Formula; Functional; Remark; Electron barrier height [eV]
film of cubic RuAl(100) on monoclinic GaTe(20-1); ML-r2SCAN+rVV10 with HSE06 band edges; this method failed a lab check; 1.04